Estimated by a model fitted to DFT

compound; symmetry; system; functional; result
4H-SiC; P63mc; As on Si's site next to Sb on C's site; estimated HSE; E_bind (positive = bound) for (As(Si)-Sb(C))[0] from As(Si)[+] + Sb(C)[+] + 2 e⁻ 0.23 eV
baddeleyite-type hafnium oxide; -; scandium–iodine defect pair (ScHf–IO); ML-estimated HSE; E_bind (positive = bound) for neutral defects 5.47 eV
monoclinic gallium oxide; -; tellurium–phosphorus defect pair (TeO–PGa); ML-predicted HSE; E_bind (positive = bound) for (P(Ga)-Te(O))[4+] from P(Ga)[2+] + Te(O)[2+] -0.94 eV
wurtzite GaN; P63mc; Na on Ga's site next to interstitial F; ML-HSE; E_bind (positive = bound) for neutral defects 1.98 eV